# Predictions of a model fitted to DFT for possibly hypothetical materials

According to ML-DD-RSH-CAM, V on Cu's site in Cu6SnWSe8 [F-43m] (remark: further charges may be stable) has a transition level above valence band (+1/0) of 1.39 eV.
According to ML-DD-RSH-CAM, v_O in RaSr3O4 [Cmmm, orthorhombic] (remark: further charges may be stable) has a transition level above valence band (+1/0) of 4.76 eV.
According to ML-r2SCAN with HSE06 band edges, C_B in Al2Sn(BO3)2F2 [I41/amd, tetragonal] (remark: further charges may be stable) has a transition level above valence band (+1/0) of 2.60 eV.
According to ML-r2SCAN+rVV10 with HSE06 band edges, Tb_Cd in CdMg4Te4S [Imm2, orthorhombic] (remark: further charges may be stable; 4f levels left out) has a transition level above valence band (+1/0) of 2.50 eV.
According to ML-HSE, Sb_Te in Zn3Fe2Al4Te12 [P1, triclinic] (remark: further charges may be stable) has a transition level above valence band (+1/0) of 0.21 eV.
At the ML-HSE level, Mg_H in As3H34C16Br2N [P21, monoclinic] (remark: further charges may be stable) shows a transition level above valence band (+1/0) of 2.52 eV.
According to ML-DD-RSH-CAM, Mg_i in C12H14MgN4O10 [C2/c, monoclinic] (remark: further charges may be stable) has a transition level above valence band (+1/0) of 4.77 eV.
According to ML-r2SCAN with HSE06 band edges, F_O in Rb3DyNb2O8 [P-3m1, trigonal] (remark: further charges may be stable; 4f levels left out) has a transition level above valence band (+1/0) of 4.44 eV.
At the ML-HSE level, interstitial H in AlGaSbAs [Cc] (remark: further charges may be stable) shows a transition level above valence band (+1/0) of 0.56 eV.
At the ML-HSE level, interstitial Al in Li3AlF6 [Pna21] (remark: further charges may be stable) shows a transition level above valence band (+1/0) of 8.51 eV.
At the ML-HSE level, H_i in strontium metaphosphate [C2/c, monoclinic] (remark: further charges may be stable) shows a transition level above valence band (+1/0) of 4.59 eV.
According to ML-r2SCAN with HSE06 band edges, Pt_Mg in MgHf2PtS6 [Cmmm, orthorhombic] (remark: further charges may be stable) has a transition level above valence band (+1/0) of 0.35 eV.
At the ML-r2SCAN with HSE06 band edges level, C on Al's site in CaAl2O4 [P21/c] (remark: further charges may be stable) shows a transition level above valence band (+1/0) of 4.81 eV.
At the ML-r2SCAN with HSE06 band edges level, Pr_Li in LiSi3BO8 [P-1, triclinic] (remark: further charges may be stable; 4f levels left out) shows a transition level above valence band (+1/0) of 5.88 eV.
According to ML-r2SCAN with HSE06 band edges, Sc_Cu in Cu2TiSe3 [C2/m, monoclinic] (remark: further charges may be stable) has a transition level above valence band (+1/0) of 0.73 eV.
At the ML-HSE level, F_Te in Sb2TeSe2 [R3m, rhombohedral] (remark: further charges may be stable) shows a transition level above valence band (+1/0) of 0.65 eV.
At the ML-DD-RSH-CAM level, Tl_Ga in Zn5In4Ga6S20 [P63, hexagonal] (remark: further charges may be stable) shows a transition level above valence band (+1/0) of 0.80 eV.
According to ML-HSE, Li_Ca in Ca2In2O5 [C2/m, monoclinic] (remark: further charges may be stable) has a transition level above valence band (+1/0) of 0.28 eV.
According to ML-r2SCAN+rVV10 with HSE06 band edges, interstitial H in YCuS2 [I-42d] (remark: further charges may be stable) has a transition level above valence band (+1/0) of 1.15 eV.
According to ML-HSE, La_Sr in SrBi2O4 [C2/m, monoclinic] (remark: further charges may be stable) has a transition level above valence band (+1/0) of 3.63 eV.
According to ML-HSE, F on Se's site in Ta2Pt3Se8 [Pbam] (remark: further charges may be stable) has a transition level above valence band (+1/0) of 0.78 eV.
According to ML-r2SCAN with HSE06 band edges, Cl_O in Y2Sc2ZnCO5 [Fd-3m, cubic] (remark: further charges may be stable) has a transition level above valence band (+1/0) of 1.59 eV.
At the ML-HSE level, O on Si's site in SiC [P63mc] (remark: further charges may be stable) shows a transition level above valence band (+1/0) of 1.14 eV.
At the ML-HSE level, Pd_Na in Na3SbO3 [I-43m, cubic] (remark: further charges may be stable) shows a transition level above valence band (+1/0) of 1.43 eV.
According to ML-r2SCAN with HSE06 band edges, N on O's site in Ag4GeO4 [P42/n] (remark: further charges may be stable) has a transition level above valence band (+1/0) of 0.19 eV.
At the ML-DD-RSH-CAM level, H_i in ScWN3 [R3c, rhombohedral] (remark: further charges may be stable) shows a transition level above valence band (+1/0) of 2.46 eV.
At the ML-HSE level, Si_Ga in chalcopyrite-ordered Ga2SbAs (remark: further charges may be stable) shows a transition level above valence band (+1/0) of 1.09 eV.
At the ML-HSE level, H_i in Mg2CO4 [P4122, tetragonal] (remark: further charges may be stable) shows a transition level above valence band (+1/0) of 4.04 eV.
According to ML-HSE, Al_Sc in scandium orthotantalate [Pnc2, orthorhombic] (remark: further charges may be stable) has a transition level above valence band (+1/0) of 0.84 eV.
At the ML-r2SCAN with HSE06 band edges level, v_Cs in Cs2Cd2O3 [P21/m, monoclinic] (remark: further charges may be stable) shows a transition level above valence band (+1/0) of 0.28 eV.
At the ML-HSE level, In_Cd in cadmium germanium diarsenide [I-42d, tetragonal] (remark: further charges may be stable) shows a transition level above valence band (+1/0) of 0.51 eV.
According to ML-r2SCAN with HSE06 band edges, O_i in gadolinium orthotantalate [C2/c, monoclinic] (remark: further charges may be stable) has a transition level above valence band (+1/0) of 0.89 eV.